Estimates for ideal, clean interfaces

Q: What does ML-r2SCAN+rVV10 give for silver indium telluride (110) (I4̄2d) grown on DyNiSb(110) (F4̄3m)?
A: The work of separation (WoS) is 1.35 J/m^2.

Q: What does ML-r2SCAN+rVV10 give for magnesium scandium sulfide (110) (Fd3̄m) grown on rubidium hexachloroplumbate (110) (Fm3̄m)?
A: The work of separation (WoS) is 0.4 J/m^2.

Q: What does ML-r2SCAN+rVV10 give for thorium monotelluride (110) (Pm3̄m) grown on BaNb₄O₆(001) (P4/mmm)?
A: The work of separation (WoS) is 1.7 J/m^2.

Task: estimate the ML-r2SCAN+rVV10 result for yttrium dihydride (111) (Fm3̄m) grown on lead fluoride (111) (Fm3̄m) (remark: this method failed a lab check: work of separation).
Answer: work of separation (WoS) 0.8 J/m^2

Q: What does ML-r2SCAN+rVV10 give for zinc(0001) (P6₃/mmc) grown on potassium bromate (112̄0) (R3m) (remark: this method failed a lab check: work of separation)?
A: The work of separation (WoS) is 0.61 J/m^2.

Task: estimate the ML-r2SCAN+rVV10 result for I4/mmm Y2BiO2(001) on Fm-3m Pd(110).
Answer: work of separation (WoS) 3.62 J/m^2

Task: estimate the ML-r2SCAN+rVV10 result for nickel subsulfide (101̄1) (R32) grown on rubidium manganese fluoride (100) (Pm3̄m) (remark: this method failed a lab check: work of separation).
Answer: work of separation (WoS) 0.77 J/m^2

Q: What does ML-r2SCAN+rVV10 give for strontium manganite (110) (Pm3̄m) grown on gallium antimonide (110) (F4̄3m)?
A: The work of separation (WoS) is 1.09 J/m^2.

Task: estimate the ML-r2SCAN+rVV10 result for a film of AgMg(110) on tungsten trioxide (010) (monoclinic tungsten trioxide structure) (remark: this method failed a lab check: a work of adhesion's change between two substrates).
Answer: interfacial cleavage energy 1.28 J/m^2

Q: What does ML-r2SCAN+rVV10 give for PtCoO₂(0001) (R3̄m) grown on titanium(101̄1) (P6₃/mmc)?
A: The work of separation (WoS) is 7.98 J/m^2.

Task: estimate the ML-r2SCAN+rVV10 result for a film of iridium(111) on tungsten disilicide (001) (molybdenum disilicide structure) (remark: this method has passed no lab check, and failed one on pairs that react).
Answer: interfacial cleavage energy 4.69 J/m^2

Q: What does ML-r2SCAN+rVV10 give for palladium monosilicide (111) (Pnma) grown on ScPt₃(110) (Pm3̄m)?
A: The work of separation (WoS) is 4.22 J/m^2.

Q: What does ML-r2SCAN+rVV10 give for boron subarsenide (101̄1) (R3̄m) grown on cuprous oxide (110) (Pn3̄m)?
A: The work of separation (WoS) is 1.62 J/m^2.

Q: What does ML-r2SCAN+rVV10 give for cadmium tin arsenide (110) (I4̄2d) grown on SnF₃(110) (Fm3̄m)?
A: The work of separation (WoS) is 0.49 J/m^2.

Task: estimate the ML-r2SCAN+rVV10 result for Ru₂Si(010) (Pnma) grown on palladium diarsenide (110) (Pa3̄).
Answer: work of separation (WoS) 2.62 J/m^2

Q: What does ML-r2SCAN+rVV10 give for LiPd(101̄0) (P6̄m2) grown on gallium germanium telluride (0001) (R3̄m) (remark: this method failed a lab check: work of separation)?
A: The work of separation (WoS) is 1.21 J/m^2.

Task: estimate the ML-r2SCAN+rVV10 result for a film of iridium(001) on TaN-terminated tantalum nitride (0001) (ε-TaN structure) (remark: this method has passed no lab check, and failed one on pairs that react).
Answer: interfacial cleavage energy 3.21 J/m^2

Task: estimate the ML-r2SCAN+rVV10 result for Zr₅Si₃(101̄0) (P6₃/mcm) grown on SrNbO₃(100) (Pnma).
Answer: work of separation (WoS) 2.52 J/m^2

Q: What does ML-r2SCAN+rVV10 give for Fm-3m Mg2Sn(110) on Pnma LaScO3(001)?
A: The work of separation (WoS) is 1.44 J/m^2.

Q: What does ML-r2SCAN+rVV10 give for nickel antimonide (0001) (P6₃/mmc) grown on cadmium(0001) (P6₃/mmc)?
A: The work of separation (WoS) is 2.17 J/m^2.

Q: What does ML-r2SCAN+rVV10 give for P6/mmm YCu5(11-21) on P-62m CaAgAs(10-10) (remark: this method failed a lab check: work of separation)?
A: The work of separation (WoS) is 2.22 J/m^2.

Q: What does ML-r2SCAN+rVV10 give for Hf₃Si₂(100) (P4/mbm) grown on dicobalt silicide (001) (Pnma)?
A: The work of separation (WoS) is 4.69 J/m^2.

Q: What does ML-r2SCAN+rVV10 give for aluminum antimonide (110) (F4̄3m) grown on gallium nitride (110) (F4̄3m)?
A: The work of separation (WoS) is 1.6 J/m^2.

Task: estimate the ML-r2SCAN+rVV10 result for yttrium disilicide (101̄1) (P6/mmm) grown on Hf₅Si₃(101̄0) (P6₃/mcm).
Answer: work of separation (WoS) 3.05 J/m^2

Task: estimate the ML-r2SCAN+rVV10 result for IrGe(001) (Pnma) grown on platinum tetrafluoride (010) (Fdd2) (remark: this method failed a lab check: work of separation).
Answer: work of separation (WoS) 2.09 J/m^2

Task: estimate the ML-r2SCAN+rVV10 result for BaB₂Se₆(001) (Cmce) grown on AlInP₂(100) (P4̄m2) [zincblende (110)].
Answer: work of separation (WoS) 0.55 J/m^2

Task: estimate the ML-r2SCAN+rVV10 result for tetrairon nitride (100) (Pm3̄m) grown on magnesium telluride (112̄0) (P6₃mc) (remark: this method failed a lab check: work of separation).
Answer: work of separation (WoS) 1.33 J/m^2

Q: What does ML-r2SCAN+rVV10 give for P63/mmc Ta2AlC(0001) on Pm-3m LaZn(111)?
A: The work of separation (WoS) is 3.22 J/m^2.

Q: What does ML-r2SCAN+rVV10 give for I41md NbAs(101) on I4/mmm Pr2O2Te(103) (remark: this method failed a lab check: work of separation)?
A: The work of separation (WoS) is 1.13 J/m^2.

Task: estimate the ML-r2SCAN+rVV10 result for silicon ditelluride (0001) (P3̄m1) grown on ScAlN₂(110) (Pmc2₁) [wurtzite (10-10)] (remark: this method failed a lab check: work of separation).
Answer: work of separation (WoS) 0.66 J/m^2

Q: What does ML-r2SCAN+rVV10 give for platinum silicide (101) (Pnma) grown on Sr₄As₂O(101) (I4/mmm) (remark: this method failed a lab check: work of separation)?
A: The work of separation (WoS) is 1.55 J/m^2.

Q: What does ML-r2SCAN+rVV10 give for Pt₅Se₄(001) (P2₁/c) grown on palladium sulfide (110) (P4₂/m) (remark: this method failed a lab check: work of separation)?
A: The work of separation (WoS) is 0.79 J/m^2.